Surrogate-model predictions

With estimated r2SCAN+rVV10, we obtain for Fm-3m La(111) on P-3m1 Sc2C(0001) a work of separation of 1.9 J/m2.
Calculations on the Na(110)/α-MoB-structured WB(112) interface with estimated r2SCAN+rVV10 (remark: this method has passed no lab check, and failed one on pairs that react) yield a work of separation of 1.5 J/m2.
Calculations on fcc Co(100) grown on RhSi(100) with estimated r2SCAN+rVV10 yield a work of separation of 3.7 J/m2.
With estimated r2SCAN+rVV10, we obtain for P63/mmc Zr(0001) on Pm-3m HfIr3(111) a work of separation of 5.3 J/m2.
With estimated r2SCAN+rVV10, we obtain for Sr₄P₂O(001) grown on SrS(100) a work of separation of 0.5 J/m2.
Calculations on Pm-3m AuZn(111) on Pm-3m Ba3SnO(111) with estimated r2SCAN+rVV10 yield a work of separation of 2.2 J/m2.
With estimated r2SCAN+rVV10, we obtain for I41md NbAs(101) on Pnma SrGd2O4(100) (remark: this method failed a lab check: work of separation) a work of separation of 1.2 J/m2.
Calculations on TaSb₂(201̄) grown on LuPd(100) with estimated r2SCAN+rVV10 yield a work of separation of 2.6 J/m2.